Estimates from a network trained on simulations for materials that may not exist (not first-principles results)

triclinic BePdW₂O₈ [P1, triclinic] was studied in ML-r²SCAN, where its lattice contribution to the thermal conductivity at 300 K (directional average, single isotope per element, r2SCAN + BTE) equals 6.7 W/(m·K).
Within ML-r²SCAN, Sr2CdTeO6 [Fm-3m] (at 300 K) is found to have a monoisotopic lattice thermal conductivity of 1.82 W/(m·K).
Within ML-r2SCAN+rVV10, BeBr2 [I-42d] (at 300 K) is found to have a monoisotopic lattice thermal conductivity of 3.6 W/(m·K).
tetragonal Ca₂HfNbGaO₇ [P4/n, tetragonal] was studied in ML-r²SCAN, where its lattice contribution to the thermal conductivity at 300 K (directional average, single isotope per element, r2SCAN + BTE) equals 2.98 W/(m·K).
Within ML-r2SCAN+U, MnNiGeO4 [P-42m] (at 300 K) is found to have a monoisotopic lattice thermal conductivity of 15.5 W/(m·K).
Within ML-r2SCAN+rVV10, triclinic AgIn₃Se₅ [P1, triclinic] is found to have a lattice contribution to the thermal conductivity at 300 K (directional average, single isotope per element, r2SCAN + BTE) of 1.24 W/(m·K).
orthorhombic IrC₂N₄H₂ [P2₁2₁2₁, orthorhombic] (300 K) was studied in ML-r²SCAN, where its monoisotopic lattice thermal conductivity equals 3.4 W/(m·K).
hexagonal Cs₆K₃GaSb₄ [P6₃/mmc, hexagonal] (temperature: 300) was studied in ML-r2SCAN+rVV10, where its lattice contribution to the thermal conductivity at 300 K (directional average, single isotope per element, r2SCAN + BTE) equals 0.41 W/(m·K).
monoclinic AgCrZrSe₄ [P2/m, monoclinic] (300 K) was studied in ML-r²SCAN, where its monoisotopic lattice thermal conductivity equals 1.14 W/(m·K).
monoclinic In₂AlS₄ [P2/m, monoclinic] (300 K) was studied in ML-r²SCAN, where its monoisotopic lattice thermal conductivity equals 1.97 W/(m·K).
tetragonal LiTaSF₄ [P4/nmm, tetragonal] (300 K) was studied in ML-r²SCAN, where its monoisotopic lattice thermal conductivity equals 2.33 W/(m·K).
Within ML-r2SCAN+rVV10, tetragonal ordered Ca₂.₅Sr₀.₅TeO₆ [I4₁/a, tetragonal] (temperature: 300) is found to have a lattice contribution to the thermal conductivity at 300 K (directional average, single isotope per element, r2SCAN + BTE) of 2.12 W/(m·K).
Within ML-r2SCAN+rVV10, triclinic BiScTe₃ [P1̄, triclinic] (300 K) is found to have a monoisotopic lattice thermal conductivity of 1.16 W/(m·K).
Within ML-r2SCAN+rVV10, trigonal Sr₃Te₂O [P3̄m1, trigonal] (300 K) is found to have a monoisotopic lattice thermal conductivity of 2.65 W/(m·K).
hexagonal Ba₃Ir₂TiO₉ [P6₃mc, hexagonal] (300 K) was studied in ML-r2SCAN+U, where its monoisotopic lattice thermal conductivity equals 3.4 W/(m·K).
Within ML-r²SCAN, monoclinic Bi₄Ga₂O₉ [P2₁/c, monoclinic] (300 K) is found to have a monoisotopic lattice thermal conductivity of 1.04 W/(m·K).
hexagonal Ta₂Ag₃BSe₈ [P6̄, hexagonal] (300 K) was studied in ML-r²SCAN, where its monoisotopic lattice thermal conductivity equals 0.88 W/(m·K).
Within ML-r2SCAN+rVV10, monoclinic SnHgGeTe₃As₂ [Pc, monoclinic] (temperature: 300) is found to have a lattice contribution to the thermal conductivity at 300 K (directional average, single isotope per element, r2SCAN + BTE) of 0.53 W/(m·K).
hexagonal Y₂InGa₃O₉ [P6₃cm, hexagonal] (temperature: 300) was studied in ML-r²SCAN, where its lattice contribution to the thermal conductivity at 300 K (directional average, single isotope per element, r2SCAN + BTE) equals 11.5 W/(m·K).
cubic Cs₂Se [Fm3̄m, cubic] (300 K) was studied in ML-r2SCAN+rVV10, where its monoisotopic lattice thermal conductivity equals 1.47 W/(m·K).
YLuO3 [R3c] was studied in ML-r²SCAN, where its lattice contribution to the thermal conductivity at 300 K (directional average, single isotope per element, r2SCAN + BTE) equals 11.8 W/(m·K).
Within ML-r²SCAN, orthorhombic CdInSbTe [Pca2₁, orthorhombic] (temperature: 300) is found to have a lattice contribution to the thermal conductivity at 300 K (directional average, single isotope per element, r2SCAN + BTE) of 3.9 W/(m·K).
Within ML-r2SCAN+U, Ba3CoRu2O9 [P-3m1] (at 300 K) is found to have a monoisotopic lattice thermal conductivity of 6.0 W/(m·K).
Within ML-r²SCAN, hexagonal Dy₃NiHfS₇ [P6₃, hexagonal] (300 K) is found to have a monoisotopic lattice thermal conductivity of 1.20 W/(m·K).